A fitted model's guesses for real and hypothetical materials.

With ML-HSE06 + SOC, we obtain for an In0.125Al0.875Sb/Zn0.375Cd0.625Se heterostructure, coherently strained to (001)-oriented GaAs (remark: this method failed a lab check) a barrier height for electrons going from In0.125Al0.875Sb to Zn0.375Cd0.625Se of -0.42 eV.

Calculations on double perovskite Sr2YBiO6(010) with ML-DFT (r2SCAN) yield an E_surf of 1.23 J/m2.

Calculations on TlNiO3(021) [Pnma, No. 62] with ML-DFT (r2SCAN) yield a vacuum work function of 6.08 eV.

With ML-r2SCAN+rVV10, we obtain for a film of CuZn(110) on PbWO4(101) (remark: this method failed a lab check) an interfacial cleavage energy of 0.52 J/m2.